# Estimates from a network trained on simulations for known or invented materials

Formula, Space group, System, Theory, Remark, Result
ordered TiGe0.5Si1.5, Pmmn, -, ML-r²SCAN, -, lattice vibrational free energy at 100 K 47.8 meV per atom
Mg2CdZnS4, I-42m, "P on S's site, in the growth that favours it most", ML-r2SCAN with HSE06 band edges, further charges may be stable, energy of formation for net charge +2 with the electron chemical potential at the VBM 0.62 eV
GdLuCu2O2S2, P4mm, -, ML-r²SCAN, -, longitudinal piezoelectric d constant maximised over direction 14.4 pC/N
Li2NiO2, Immm, -, ML-r²SCAN, -, B/G ratio 1.96
Ti2SbZn2, R-3m, -, ML-r2SCAN+rVV10, -, formation energy with SOC -0.29 eV/atom
Sr6As2N, P2_1/c, -, ML-r2SCAN+rVV10, -, net magnetic moment μ 0.144 Bohr magnetons per atom
NaAlSe2, R-3m, -, ML-r²SCAN, -, electron polaron coupling constant α 1.25
CsCuPdF5, Pnma, -, ML-r2SCAN+U, -, largest on-site spin moment (sphere-integrated) 0.86 μB
Fe3Ga2O2N, I-4m2, -, ML-r²SCAN, -, max. atomic moment 3.04 μB
Bi14CrO24, P1, (012) surface, ML-r²SCAN, -, energy of occupied surface states above the valence band maximum 0.233 eV
"InxAl1−xAs (x = 0.875)/Al0.5Ga0.5As0.25Sb0.75 interface, coherently strained to (110)-oriented InP", -, -, ML-HSE06+SOC, -, predicted band gap of In0.875Al0.125As 0.63 eV
PdBe2, I4/mmm, -, ML-r²SCAN, -, smallest principal value of unscreened ħω_p 5.97 eV